Please note that all values here are machine-learned estimates of the indicated method's results, not actual calculations or measurements. Some random noise has been added.

For the impurity-modified work of separation for Au(111) on TiN(110) (rock salt structure) with 4.6 H atoms per square nanometre between them (remark: this method has passed no lab check, and failed one on pairs that react), the surrogate r2SCAN+rVV10 value is about 1.78 J/m².
Surrogate r2SCAN+rVV10 predicts the film-substrate work of separation (including relaxation, with the impurity remaining on the surface where it is more stable) for a film of Cu(111) on corundum-type Al2O3(11-20) with 3.7 atoms/nm² of Cl at the interface (remark: this method failed a lab check: a work of adhesion's change between two substrates) to be 0.5 J/m2.
The relaxed separation work (lower of the values for leaving the impurity on the film or on the substrate) that surrogate r2SCAN assigns to the Cr(110)/LaScO3(100) (orthorhombic perovskite structure) stack with 8.7 atoms of C per square nanometre between the layers (remark: not checked against measurements) is 0.78 J/m².
Surrogate r2SCAN+rVV10 puts the relaxed separation work for the Cu(001)/baddeleyite-type HfO2(-111) junction incorporating an amount of S equivalent to 0.43 ML (remark: this method failed a lab check: a work of adhesion's change between two substrates) at 0.5 J/m2.
Surrogate HSE06 predicts the neutral-pair binding energy for the first-neighbour pair formed by the vanadium interstitial and the Sc_i defect in Si (Fd-3m) to be 1.17 eV.
Note on Cd(0001) on Al-ended AlB2(0001) (aluminium diboride structure) with a sheet density of 3.7e14 H atoms per cm² where the two meet (remark: not checked against measurements): relaxed work of separation with surrogate r2SCAN is 0.45 J/m².
Within surrogate r2SCAN, the segregation energy (energy change on moving the dopant from inside the semiconductor to its most stable interface site) for NiGe on SiGe(001) with Te on the Si sublattice at the interface (remark: an idealized interface) comes to -2.09 eV.
Going by surrogate r2SCAN, the dopant segregation energy for a single Mg atom replacing Ge placed at the Ni3Si-on-Ge(110) interface (remark: an idealized interface) should be -1.7 eV.
For a system consisting of the defect in germanium made by adding a single Ta interstitial to a vacant site bordered by one Ga in substitutional positions, the surrogate HSE06 trapping energy (energy released when the neutral cluster binds one more neutral interstitial) is 3.1 eV.
Note on the Co_i defect trapped by a cluster of two In substituted next to a vacancy in silicon: capture energy (drop in energy on adding one neutral interstitial to the neutral cluster) with surrogate HSE06 is about 2.11 eV.
Method: surrogate HSE06; property: neutral-pair binding energy (positive when the pair is more stable than its separate neutral parts); structure: a pair of adjacent defects in bixbyite Sc2O3 comprising La at a site normally held by Sc and the Nb_i defect; value: about 0.0 eV.
In this work, the complex binding energy (sum of the two neutral formation energies minus that of the neutral pair) for the nearest-neighbour configuration of interstitial Zr and an extra O atom between lattice sites in Ge at the surrogate HSE06 level is 0.7 eV.
With surrogate HSE06, the binding energy (neutral pair relative to its separate neutral parts, positive if bound) for the Cl-on-N substitution and an extra Ti atom between lattice sites in adjacent positions in the cubic BN lattice is 0.7 eV.
Result for Hf-ended SrHfO3(101) (orthorhombic perovskite structure) covered first with 7.5e14 atoms/cm² of H and then with W(110) (remark: not checked against measurements), surrogate r2SCAN level, relaxed film-substrate work of separation: 0.9 J/m².
Surrogate HSE06 | the vacancy-dopant cluster ZnNV in Ge (Fd-3m) | full dissociation energy (cost of separating the cluster into a vacancy and individual dopants, all neutral) | 2.9 eV
Method: surrogate HSE06; property: defect-pair binding energy (all species neutral, positive for attraction); structure: the P-on-Sr substitution and an extra Cu atom between lattice sites side by side in SrTiO3 (I4/mcm); value: 2.9 eV.
